These calculated values have been blurred a little, so none is exact

1. 4H-SiC (space group P63mc), 1NN complex of the O interstitial with a single Si atom replacing C: approximate HSE06 binding energy (positive if they attract) (Si_C(0) + O_i(0) → Si_C–O_i(0)) 0.99 eV
2. monoclinic HfO2, Ti_Hf substitution paired with a Li interstitial: approximate HSE06 charge-conserving binding energy for Ti_Hf(0) + Li_i(+1) → Ti_Hf–Li_i(+1) 0.5 eV
3. zinc-blende GaAs, Se on the As sublattice in the first coordination shell of Se at a site normally held by As: approximate HSE06 binding energy (positive if they attract) (Fermi level at the conduction band's bottom) -0.42 eV